Estimated by a model fitted to DFT

Compound; Symmetry; Case; Functional; Remark; Result
SiC; -; substitutional Hf on the C sublattice diffusing with a C vacancy with charge +4, 3C; ML-predicted HSE06; -; kinetic barrier to long-range diffusion 5.76 eV
wurtzite ZnO; -; Hf at a Zn site paired with Nb substituting for Zn; ML-estimated HSE06; -; binding energy at E_F = the conduction band's bottom -0.37 eV
monoclinic HfO2; P21/c; Sr at a site normally held by Hf and the Na_i defect on neighbouring sites; ML-estimated HSE06; shallow levels aren't counted; +2/+1 thermodynamic level below the CBM 5.36 eV
wurtzite AlN; -; C on N's site next to interstitial Cl; ML-estimated HSE06; shallow levels aren't counted; transition level above valence band (+2/+1) 0.31 eV
wurtzite GaN; -; nearest-neighbour pair of a single Se atom replacing N and a single Ge atom replacing Ga; ML-estimated HSE06; -; neutral binding energy -0.7 eV
CaF2; Fm-3m; Si migration by the vacancy mechanism, fluorite-type, on Ca's site, paired with a vacancy of Ca, charge 0; surrogate HSE06; -; long-range migration barrier 2.01 eV
zinc-blende SiGe; -; Se on Ge's site next to interstitial O, an ordered alloy; ML-predicted HSE06; shallow levels aren't counted; +1/0 level relative to the VBM 0.7 eV
zinc-blende InP; -; substitutional As on the In sublattice paired with a Sn atom occupying an In site; ML-estimated HSE06; -; complex binding energy with E_F at the conduction band's bottom 0.14 eV
GaAs; -; Al on interstitial sites with charge -1, zinc-blende; ML-r2SCAN; -; kinetic barrier to long-range diffusion 1.16 eV
β-Si3N4; -; complex of an iron atom occupying a silicon site and a H_i interstitial; ML-predicted HSE06; shallow levels aren't counted; transition level above valence band (0/-1) 3 eV
cubic Y2O3; -; empty Y lattice site immediately neighbouring substitutional C on the Y site; ML-HSE06; shallow levels aren't counted; +1/-2 level relative to the VBM 1.76 eV
anatase TiO2; -; interstitial Fe atom [+4]; ML-estimated HSE06; -; long-range migration barrier 1.06 eV